Rough figures, taken from calculations and perturbed at random

{"formula": "InGaZnO4 (IGZO)", "sg": "No. 10", "case": "F_i defect, ordered arrangement of the alloy atoms", "xc": "approximate HSE", "remark": "F_i(+1) can rearrange into a lower defect; F_i can rearrange into a lower defect", "transition level above valence band (+2/+1) [eV]": -0.22}
{"formula": "monoclinic ZrO2", "sg": "P21/c", "case": "Sc on Zr's site next to Si on Zr's site", "xc": "approximate HSE", "transition level above valence band (0/-1) [eV]": 1.4}
{"formula": "α-aluminum oxide", "case": "H_i–Ge_Al center", "xc": "approximate HSE", "transition level above valence band (+2/0) [eV]": 4.95}
{"formula": "tetragonal tin monoxide", "case": "Ga_Sn–Ga_Sn center", "xc": "approximate HSE", "transition level above valence band (0/-2) [eV]": 0.51}
{"formula": "AlN (aluminum nitride)", "case": "N_i–Ga_Al center", "xc": "approximate HSE", "transition level above valence band (+2/+1) [eV]": 1.02}
{"formula": "wurtzite GaN", "sg": "P63mc", "case": "Si on Ga's site next to a vacancy of Ga", "xc": "approximate HSE", "transition level above valence band (-1/-2) [eV]": 2.04}
{"formula": "o-hafnia", "sg": "No. 29", "case": "Zr_Hf–Mg_Hf center", "xc": "approximate HSE", "transition level above valence band (0/-2) [eV]": 0.83}
{"formula": "Ge (germanium)", "case": "In_Ge–In_Ge center", "xc": "approximate HSE", "transition level above valence band (-1/-2) [eV]": 0.09}
{"formula": "zinc-blende GaAs", "sg": "F-43m", "case": "Ga on As's site next to O on As's site", "xc": "approximate HSE", "remark": "at or just beyond a band edge in HSE06", "transition level above valence band (+2/+1) [eV]": 0.01}
{"formula": "Si2N2O (disilicon dinitride oxide)", "sg": "No. 36", "case": "V_O–Al_Si center", "xc": "approximate HSE", "transition level above valence band (+1/-1) [eV]": 2.21}
{"formula": "InP (indium phosphide)", "case": "P_In–P_In center", "xc": "approximate HSE", "transition level above valence band (+2/0) [eV]": 1.71}
{"formula": "rhombohedral LAO", "case": "V_Al–Sr_La center", "xc": "approximate HSE", "remark": "the host may rearrange around Sr_La–v_Al(0)", "transition level above valence band (0/-4) [eV]": 0.92}
{"formula": "β-silicon nitride", "case": "O_i–Mg_Si center", "xc": "approximate HSE", "remark": "Mg_Si–O_i can rearrange into a lower defect", "transition level above valence band (-1/-2) [eV]": 2.02}
{"formula": "cubic indium(III) oxide", "case": "Zr_In–C_O center", "xc": "approximate HSE", "remark": "C_O–Zr_In(+7) may not be converged; the host may rearrange around C_O–Zr_In(+5); C_O–Zr_In(+5) may not be converged", "transition level above valence band (+7/+5) [eV]": 1.1}
{"formula": "Si (silicon)", "case": "V_Si–Bi_Si center", "xc": "approximate HSE", "remark": "at or just beyond a band edge in HSE06", "transition level above valence band (+2/+1) [eV]": 0.01}
{"formula": "A-type lanthana", "case": "Ge_La–Ge_La center", "xc": "approximate HSE", "transition level above valence band (+2/0) [eV]": 3.39}
{"formula": "cubic Sc2O3", "sg": "Ia-3", "case": "N on O's site next to a vacancy of O", "xc": "approximate HSE", "remark": "at or just beyond a band edge in HSE06", "transition level above valence band (-1/-2) [eV]": 6.08}
{"formula": "4H-silicon carbide", "sg": "No. 186", "case": "Sc_Si–Sc_Si center", "xc": "approximate HSE", "transition level above valence band (-1/-2) [eV]": 0.99}
{"formula": "monoclinic gallium(III) oxide", "case": "Ga_i–S_O center", "xc": "approximate HSE", "remark": "S_O–Ga_i(+7) may not be converged; S_O–Ga_i(+5) may not be converged", "transition level above valence band (+7/+5) [eV]": 0.21}
{"formula": "rutile tin dioxide", "sg": "No. 136", "case": "V_O–Al_Sn center", "xc": "approximate HSE", "remark": "at or just beyond a band edge in HSE06", "transition level above valence band (+1/0) [eV]": 3.16}